Machine-learning estimates, not calculations

* c-In2O3, Fe_{In}–Mn_{i} pair: ML-HSE06 pairing energy (energy cost of separating the pair) for (Fe_{In}-Mn_{i})^•• from Fe_{In}^× + Mn_{i}^•• 0.98 eV
* A-La2O3, C_{i}–Co_{i} pair: estimated HSE06 pairing energy (energy cost of separating the pair) for (C_{i}-Co_{i})′ from C_{i}′′ + Co_{i}^• 1.06 eV
* 2H-WS2 (space group P63/mmc), Sn on W's site next to a vacancy of W: ML-predicted HSE06 (remark: shallow levels aren't counted) transition level ε(3-/2-) measured from the VBM 1.22 eV
* zircon-type HfSiO4, diffusion of interstitial Fe, charge state +2: ML-predicted r2SCAN migration barrier 0.55 eV
* GaN, S_{N}–F_{i} pair: ML-estimated HSE06 pairing energy (energy cost of separating the pair) for Fermi level at the conduction band minimum 0.67 eV
* monoclinic HfO2 (space group P21/c), Cu on Hf's site next to Mo on Hf's site: estimated HSE06 pairing energy (energy cost of separating the pair) for (Cu_{Hf}-Mo_{Hf})^•• from Cu_{Hf}^× + Mo_{Hf}^•• 0.36 eV
* orthorhombic YF3, diffusion of interstitial Fe, charge state +2: ML-predicted HSE06 migration barrier 1.47 eV
* 2H-MoS2 (space group #194), Sc_{Mo}–Y_{Mo} pair: ML-HSE06 (remark: shallow levels aren't counted) transition level ε(4-/3-) measured from the VBM 1.44 eV
* AlN, Cl_{N}–Mn_{Al} pair: estimated HSE06 (remark: shallow levels aren't counted) acceptor ionization energy (-/0) 5.29 eV
* ZnO, Al_{Zn}–C_{O} pair: surrogate HSE06 pairing energy (energy cost of separating the pair) for Fermi level in the middle of the gap -0.04 eV
* zinc-blende ZnSe (space group F-43m), Si on Se's site next to Te on Se's site: estimated HSE06 pairing energy (energy cost of separating the pair) for (Si_{Se}-Te_{Se})′′ from Si_{Se}′′ + Te_{Se}^× 0.21 eV
* MgO, P_{Mg}–Ni_{i} pair: ML-estimated HSE06 (remark: shallow levels aren't counted) transition level ε(+/2+) measured from the VBM 3.41 eV